Machine-learning estimates, not calculations

GaS(0001) (P6₃/mmc)/CaCO₃(21-34) (R-3c) interface; ML-estimated r2SCAN+rVV10; interface separation energy 0.22 J/m²
NaRhO₂(0001) (R-3m)/SrF₂(111) (Fm-3m) interface; ML-estimated r2SCAN+rVV10; interface separation energy 0.39 J/m²
MoP(10-10) (P-6m2)/OsSi(110) (P2₁3) interface; ML-estimated r2SCAN+rVV10 (remark: this method failed a lab check: work of separation); interface separation energy 2.86 J/m²
CuAl₂(110) (I4/mcm)/Ni₃Sn₄(001) (C2/m) interface; ML-estimated r2SCAN+rVV10; interface separation energy 2 J/m²
Re(0001)/Si₂N₂O(010) interface; ML-estimated r2SCAN+rVV10 (remark: this method failed its lab check); work of interfacial separation per unit area 2.57 J/m²
Fm-3m TaN(100) on P63/mmc Mo2GaC(0001); ML-estimated r2SCAN+rVV10; interface separation energy 4.17 J/m²
BaTiO₃(110) (P4mm)/RuSi(110) (P2₁3) interface; ML-estimated r2SCAN+rVV10; interface separation energy 1.37 J/m²
NdB₆(111) (Pm-3m)/Ba₅Nb₄O₁₅(0001) (P-3m1) interface; ML-estimated r2SCAN+rVV10 (remark: this method failed a lab check: work of separation); interface separation energy 1.04 J/m²